# Values estimated by a neural network (not calculations)

Calculations on a (133) slab of monoclinic Ca8 Cd7 Sb6 Se6 [Cm] with ML-r²SCAN yield an E_surf of 0.51 J m⁻².